formula  functional  energy per unit area to separate the interface into unrelaxed slabs [J m-2]
RhTe2/1L-SnSe  ML-r2SCAN+rVV10  0.43